Surrogate-model predictions for possibly hypothetical materials (not calculations):

Calculations on Ta<sub>2</sub>Co deposited on CdSe(000-1) with ML-r2SCAN with HSE06 band edges (remark: this method failed a lab check) yield an electron barrier height of 0.2 eV.
With ML-r2SCAN with HSE06 band edges, we obtain for Zr<sub>3</sub>Ir deposited on Si(110) (remark: this method failed a lab check) an electron barrier height of 0.3 eV.
With ML-r2SCAN with HSE06 band edges, we obtain for VPt deposited on AlAs(001) (remark: this method failed a lab check) an electron barrier height of 0.9 eV.
Calculations on Pt<sub>2</sub>Sn<sub>3</sub> deposited on H-terminated diamond(100) with ML-r2SCAN with HSE06 band edges (remark: this method failed a lab check) yield an electron barrier height of 4.9 eV.
Calculations on Ni<sub>2</sub>Ga<sub>3</sub> deposited on AlN(10-10) with ML-r2SCAN with HSE06 band edges (remark: this method failed a lab check) yield an electron barrier height of 2.8 eV.
With ML-r2SCAN with HSE06 band edges, we obtain for Pt<sub>2</sub>Ga<sub>3</sub> deposited on InAlAs<sub>2</sub>(110) (remark: this method failed a lab check) an electron barrier height of 0.6 eV.
Calculations on NbN deposited on ZnS(110) with ML-r2SCAN with HSE06 band edges (remark: this method failed a lab check) yield an electron barrier height of 1.4 eV.
With ML-r2SCAN with HSE06 band edges, we obtain for Y deposited on ZnO(000-1) (remark: this method failed a lab check) an electron barrier height of -0.1 eV.
With ML-r2SCAN with HSE06 band edges, we obtain for Zr<sub>2</sub>Si deposited on β-Ga<sub>2</sub>O<sub>3</sub>(001) (remark: this method failed a lab check) an electron barrier height of -0.1 eV.
Calculations on YC<sub>2</sub> deposited on InP(100) with ML-r2SCAN with HSE06 band edges (remark: this method failed a lab check) yield an electron barrier height of 0.1 eV.
Calculations on Er<sub>2</sub>Pt deposited on 4H-SiC(000-1) with ML-r2SCAN with HSE06 band edges (remark: this method failed a lab check; 4f levels left out) yield an electron barrier height of 1.7 eV.
With ML-r2SCAN with HSE06 band edges, we obtain for PdZn deposited on CdS(0001) (remark: this method failed a lab check) an electron barrier height of 0.3 eV.